{"compound": "Pt₉Mn₂Ta", "space_group": "P4/mmm", "method": "ML-r2SCAN", "degree of transport spin polarisation [%]": 9}
{"compound": "Rh₆Pd₄AgCoGa₈", "space_group": "P4̄m2", "method": "ML-r2SCAN", "localized surface plasmon resonance quality factor −ε_1/ε_2 at 633 nm": 0.16}
{"compound": "K₃Nb₃O₁₂B₂", "space_group": "P31m", "method": "ML-r2SCAN", "estimated minimum direct band gap [eV]": 3.06}
{"compound": "Al₂PbO₄", "space_group": "Cccm", "method": "ML-r2SCAN shifted to the HSE06 gap + SOC", "589 nm absorption coefficient due to k-conserving transitions [per μm]": 0.0}
{"compound": "Nb₂AcRbO₇", "space_group": "P4/mmm", "system": "at 300 kelvin", "method": "ML-r2SCAN+U", "C_V per unit volume [MJ/(m³ K)]": 2.14}
{"compound": "Zn₄Zr₅Mg", "space_group": "P4/mmm", "method": "ML-r2SCAN", "imaginary part of the interband dielectric function at 0.5 eV": 48}
{"compound": "Zr₂CeSr₃As₆", "space_group": "C2/m", "method": "ML-r2SCAN + SOC", "SOC-induced spin-splitting parameter α (conduction band) [eV Å]": 0.0000}
{"compound": "CuMo₃B₃", "space_group": "Cmcm", "method": "ML-r2SCAN", "imaginary part of the interband dielectric function at 2 eV": 25.8}
{"compound": "ZnTe(110) (F4̄3m) on BaF₂(110) (Fm3̄m), fit 2", "method": "ML-r2SCAN+rVV10", "shortest nearest-neighbor distance across the interface [Å]": 1.96}
{"compound": "HgYNiS₃", "space_group": "Cmcm", "method": "ML-r2SCAN", "minimum lattice thermal conductivity [W/m-K]": 0.510}
{"compound": "SnPdNiSr", "space_group": "Amm2", "method": "ML-r2SCAN", "luminous transmittance T_lum for a 10 nm thin film [%]": 38.5}
{"compound": "BiPr₂SbTe₂", "space_group": "P4̄m2", "method": "ML-r2SCAN+rVV10", "remark": "4f levels left out", "estimated E_g^SOC [eV]": 0.00}
{"compound": "a-TaTiOx (Ta:Ti = 65:35)", "method": "ML-r2SCAN+rVV10", "remark": "a learned potential made the glass", "bond length (mean) [Å]": 1.947}
{"compound": "Al₂Te₄O₁₁", "space_group": "P2₁/c", "system": "copper on the aluminum site", "method": "ML-r2SCAN, against HSE06's band edges", "depth of the deepest CTL from the closest band edge [eV]": 1.60}
{"compound": "PbIr2O5", "space_group": "Pm", "method": "ML-r2SCAN", "max. atomic moment [Bohr magnetons]": 0.270}
{"compound": "Ni6PtMg", "space_group": "P4/mmm", "method": "ML-r2SCAN", "absolute value of the spin polarization at E_F [%]": 66.0}
{"compound": "PbAg₃Fe₂F₁₃", "space_group": "P2₁", "method": "ML-r2SCAN+U", "largest magnetic moment from the spin density integrated over an atomic sphere [Bohr magnetons]": 4.02}
{"compound": "Ag₂SrSiTe₂S₂", "space_group": "C2", "method": "ML-r2SCAN", "max. energy harvesting FoM [GPa]": 4.34}
{"compound": "MnPdSn4", "space_group": "I422", "method": "ML-r2SCAN", "ω_p,max [eV]": 3.97}
{"compound": "GaCuNiCa₂", "space_group": "Imm2", "method": "ML-r2SCAN", "imaginary part of the dielectric function at 633 nm": 13.1}
{"compound": "CdTe", "space_group": "P6₄22", "system": "indium on the cadmium site", "method": "ML-HSE06", "remark": "further charges may be stable", "donor level (+1/0) below E_c [eV]": 0.00}
{"compound": "InTaV₆", "space_group": "R3̄m", "method": "ML-r2SCAN", "degree of transport spin polarisation [%]": 2}
{"compound": "PO₂H", "space_group": "P2₁2₁2₁", "method": "ML-r2SCAN", "largest longitudinal component of the piezoelectric stress tensor in any direction [C/m2]": 0.08}
{"compound": "Np₂ScRb₃S₆", "space_group": "C2/m", "method": "ML-r2SCAN", "valence-band separation E_v1 − E_v2 within the VBM spin channel [eV]": 0.008}
{"compound": "TaW5", "space_group": "Cmmm", "method": "ML-r2SCAN+rVV10", "Fermi-level density of states [per eV per atom]": 0.338}
{"compound": "C7H8SN", "space_group": "P212121", "method": "ML-r2SCAN+rVV10", "estimated minimum direct band gap [eV]": 3.35}
{"compound": "CaGa2Al", "space_group": "Pnma", "method": "ML-r2SCAN", "reflectivity at the dip wavelength [%]": 50.7}
{"compound": "GaIn₆Sb₃Te₄Se₉", "space_group": "Fdd2", "method": "ML-r2SCAN+rVV10", "estimated minimum direct band gap [eV]": 1.09}
{"compound": "Y4CoIr2", "space_group": "R-3m", "method": "ML-r2SCAN", "C13 [GPa]": 70}
{"compound": "TlVCO₃F", "space_group": "P6̄c2", "method": "ML-r2SCAN+U", "m_e* in the ab plane [mₑ]": 5.3}
{"compound": "Ir₂Ag₂CuV₃Se₄", "space_group": "Pmmn", "method": "ML-r2SCAN", "reflectivity (450 nm) [%]": 44.3}
{"compound": "FePd(100) (P4/mmm) on CuAu₃(100) (Pm3̄m)", "method": "ML-r2SCAN+rVV10", "contact potential difference (CPD) [eV]": -0.77}